Estimates for ideal, clean interfaces

Compound  Method  Work of interfacial separation [J m⁻²]
P4/mmm MnPt(001) on P63/mmc Ru2B3(10-12)  ML-estimated r2SCAN+rVV10  4.53
Sr₃P₂O₈(0001) [R-3m]/LiO(0001) [P6₃/mmc] interface  ML-estimated r2SCAN+rVV10  1.43